Rough figures, taken from calculations and perturbed at random

Task: estimate the approximate DFT-HSE06 result for Bi on Si's site next to a vacancy of Si in diamond cubic Si in Fd-3m.
Answer: binding energy E_b (energy released on pairing) for neutral defects 2.33 eV

Task: estimate the approximate DFT-HSE06 result for a defect pair of a sulfur substitutional on oxygen and an oxygen monovacancy (S_O–V_O) in monoclinic gallium sesquioxide.
Answer: binding energy E_b (energy released on pairing) for S_O⁺² + V_O⁺² ⇌ (S_O-V_O)⁺⁴ -0.25 eV

Task: estimate the approximate DFT-HSE06 result for a defect pair of a boron substitutional on silicon and a nitrogen substitutional on oxygen (B_Si–N_O) in hafnon (hafnium(IV) silicate).
Answer: binding energy E_b (energy released on pairing) for Fermi energy at the conduction band edge -0.48 eV

Task: estimate the approximate DFT-HSE06 result for a defect pair of a nitrogen substitutional on carbon and an oxygen substitutional on carbon (N_C–O_C) in 4H-carborundum in No. 186.
Answer: binding energy E_b (energy released on pairing) for N_C⁺¹ + O_C⁰ ⇌ (N_C-O_C)⁺¹ 0.18 eV

Task: estimate the approximate DFT-HSE06 result for a defect pair of an aluminum substitutional on tin and a nitrogen substitutional on oxygen (Al_Sn–N_O) in rutile tin(IV) oxide in No. 136 (remark: Al_Sn–N_O(+3) has rearranged away from the named sites; N_O(+4) may not be converged; the host may rearrange around N_O(+4)).
Answer: binding energy E_b (energy released on pairing) for Al_Sn⁻¹ + N_O⁺⁴ ⇌ (Al_Sn-N_O)⁺³ 3.94 eV

Q: What does approximate DFT-HSE06 give for Ga on Al's site next to interstitial H in wurtzite AlN in P63mc?
A: The binding energy E_b (energy released on pairing) for Fermi energy at the conduction band edge is 0.04 eV.

Task: estimate the approximate DFT-HSE06 result for a defect pair of a magnesium substitutional on gallium and an arsenic monovacancy (Mg_Ga–V_As) in cubic gallium monoarsenide (remark: v_As can rearrange into a lower defect).
Answer: binding energy E_b (energy released on pairing) for Mg_Ga⁻¹ + V_As⁺³ ⇌ (Mg_Ga-V_As)⁺² 1.18 eV

Task: estimate the approximate DFT-HSE06 result for a defect pair of a silicon substitutional on hafnium and a hafnium monovacancy (Si_Hf–V_Hf) in monoclinic ordered Hf0.5Zr0.5O2 in No. 7 (atomically ordered alloy) (remark: Si_Hf–v_Hf(+1) can rearrange into a lower defect; the host may rearrange around Si_Hf–v_Hf(+1); a lower state of Si_Hf–v_Hf(+1) may be missing; v_Hf(0) can rearrange into a lower defect; the host may rearrange around v_Hf(0); v_Hf can rearrange into a lower defect).
Answer: binding energy E_b (energy released on pairing) for Si_Hf⁺¹ + V_Hf⁰ ⇌ (Si_Hf-V_Hf)⁺¹ 0.83 eV

Q: What does approximate DFT-HSE06 give for a defect pair of a phosphorus substitutional on nitrogen and the fluorine interstitial (P_N–F_i) in hexagonal gallium mononitride (remark: F_i can rearrange into a lower defect)?
A: The binding energy E_b (energy released on pairing) for Fermi energy at the conduction band edge is 0.16 eV.

Q: What does approximate DFT-HSE06 give for a defect pair of a silver substitutional on zinc and the hydrogen interstitial (Ag_Zn–H_i) in zinc-blende ZnS in No. 216?
A: The binding energy E_b (energy released on pairing) for Ag_Zn⁻¹ + H_i⁺¹ ⇌ (Ag_Zn-H_i)⁰ is 1.3 eV.

Q: What does approximate DFT-HSE06 give for a defect pair of a nitrogen substitutional on oxygen and a zirconium substitutional on scandium (N_O–Zr_Sc) in cubic scandium sesquioxide?
A: The binding energy E_b (energy released on pairing) for neutral defects is 3.63 eV.

Q: What does approximate DFT-HSE06 give for Ca on Hf's site next to Y on Hf's site in monoclinic HfO2 in P21/c (remark: the host may rearrange around Ca_Hf–Y_Hf(-1); the host may rearrange around Ca_Hf(0))?
A: The binding energy E_b (energy released on pairing) for Ca_Hf⁰ + Y_Hf⁻¹ ⇌ (Ca_Hf-Y_Hf)⁻¹ is 0.64 eV.